README: all listed values are machine-learned estimates of what the stated method would give and should not be cited as calculations or measurements. Some random noise has been added.

Applied to the Te_{O}–W_{Zr} complex in zircon-type ZrSiO4, ML-HSE06 hybrid DFT gives the association energy for neutral pair from neutral constituents (> 0 is attractive) as about 1.32 eV.
The ML-HSE06 hybrid DFT result for the E<sub>b</sub> (positive means attraction) for neutral pair from neutral constituents of Bi on Ce's site next to interstitial N in fluorite CeO2 is 2.8 eV.
For the B-Ca pair (B_i–Ca_Cd) in zinc-blende CdTe, the complex binding energy (neutral pair from neutral constituents, positive if bound) at the ML-HSE06 hybrid DFT level of theory is about 0.7 eV.
Question: For Bi on W's site next to interstitial Zr in 2H-WSe2 (P63/mmc), what is the complex binding energy (neutral pair from neutral constituents, positive = bound) in ML-HSE06 hybrid DFT? Answer: about 1.7 eV.
System: silicon substituting for gallium next to bromine substituting for oxygen (Si_Ga–Br_O) in monoclinic indium gallium zinc oxide (InGaZnO₄) (P2/m, No. 10, ordered alloy); functional: ML-HSE06 hybrid DFT; binding energy (positive if they attract) (between neutral defects): 0.05 eV.
ML-HSE06 hybrid DFT puts the E_bind for neutral defects (> 0 is attractive) for H substituting for O complexed with vanadium substituting for Si in ZrSiO4 (I41/amd, no. 141) at about 2.3 eV.
At the ML-HSE06 hybrid DFT level, the Eb (neutral pair from neutral constituents, positive means attraction) for Ba on Ga's site next to interstitial S in zinc-blende GaSb (F-43m) is 1.0 eV.
Next is Mg on Al's site next to Ta on Al's site in zinc-blende AlAs (F-43m), where ML-HSE06 hybrid DFT puts the binding energy (positive if they attract) (between neutral defects) at 2.2 eV.
Modelling Sb on Ce's site next to interstitial C in ceria (CeO2) (Fm-3m) with ML-HSE06 hybrid DFT, one finds that the Eb (neutral pair from neutral constituents, positive means attraction) is 3.41 eV.
Our ML-HSE06 hybrid DFT estimate of the pairing energy (neutral defects, > 0 is attractive) for Ce-site Nb adjacent to a missing Ce atom in ceria (CeO2) is 2.57 eV.
The table lists the ML-HSE06 hybrid DFT complex binding energy (energy released on pairing) for neutral pair from neutral constituents for interstitial Mn next to interstitial Ni in hexagonal La2O3 (P-3m1) as 1.39 eV.
[ML-HSE06 hybrid DFT] The pairing energy (neutral pair from neutral constituents, positive if bound) for the complex formed by gold at an interstitial site and substitutional selenium on the nitrogen site (Auᵢ–Se_N) in GaN is 1.30 eV.
